Formula	Symmetry	System	Theory	Remark	Result
amorphous Ge10Sb14Se76	-	-	ML-r²SCAN+D3	a learned potential made the glass	formation energy -0.08 eV/atom
amorphous Nb0.8Ti0.2O2.4/Si gate stack	-	-	ML-r²SCAN with hybrid band edges	a learned potential made the glass; this method failed a lab check	electron barrier 0.18 eV
BaHfS2O3	Pnma	-	ML-r2SCAN	-	mean linear thermal expansion at 300 K 10.7 ppm/K
amorphous Ge43S50Se7	-	-	ML-r²SCAN+D3	a learned potential made the glass	predicted gap without tail states 1.93 eV
tetragonal Cu2CdSiTe4 (103) on tetragonal SnO2 (100), fit 2	-	-	ML-r²SCAN+rVV10 with HSE06 band edges	-	valence offset (film less substrate) 3.21 eV
Y2GeTe7	Cmm2	-	ML-r²SCAN+rVV10	-	predicted band gap 0.00 eV
lanthanum oxide	P-3m1	calcium replacing lanthanum	ML-r²SCAN with HSE06 band edges	further charges may be stable	transition level above valence band (+1/0) 0.61 eV
P14H14Pt3S44	C2/m	-	ML-HSE06	-	predicted band gap 2.27 eV
amorphous B6Co78Mo16	-	-	ML-r2SCAN	a learned potential made the glass	density 9.09 g/cm³
Tl3Nb on top of amorphous Al2O3	-	-	ML-r2SCAN	a learned potential made the glass; this method failed a lab check	effective work function 3.85 eV
Ba2IrO4	Cmce	-	ML-r2SCAN	-	bulk modulus 114 GPa
Rb4P2S6	P2_1/c	-	ML-r²SCAN+rVV10	-	shear modulus 8.0 GPa
Zn5OS4	Cmc21	(100) surface, from the bulk band edges	ML-HSE06	-	ionization energy 6.74 eV
Be2Si2As3P	C2	-	ML-r²SCAN+rVV10	-	predicted band gap 1.22 eV
V4Ni5Ga10	R-3m	neutral vanadium vacancy, vanadium-rich environment	ML-r2SCAN	-	formation energy 0.80 eV
trigonal BeF2 (10-10)/cubic Ni3Ge (110)	-	-	ML-r²SCAN+rVV10	this method failed a lab check	work of separation 1.36 J/m²
amorphous Ga0.97Sc0.03OxNy (N/(N+O) = 0.4)	-	-	ML-HSE06	a learned potential made the glass	predicted gap with tail states 3.10 eV
amorphous S44Se37Si19	-	-	an ML model of a learned potential	-	density 2.55 g/cm³
Nb (110) on top of Ta2O5 (110)	-	-	ML-r²SCAN+rVV10	this method failed a lab check	work of separation 1.96 J/m²
V2Co2Pd	P4/mbm	(201) surface	ML-r2SCAN	-	surface energy 2.36 J/m2
tetragonal CuGaTe2 (110) contacted by cubic LaRu2 (111)	-	-	ML-r²SCAN+rVV10 with HSE06 band edges	this method failed a lab check	electron barrier 0.66 eV
HfPt4	I4/m	platinum–hafnium anti-site defect pair, charge: 0	ML-r2SCAN	-	energy to exchange two nearby atoms 2.35 eV
(116) VTe3 surface	I4/mmm	-	ML-r2SCAN	-	work function 4.74 eV
La4CoZn	F-43m	-	ML-r2SCAN	-	bulk modulus 42.4 GPa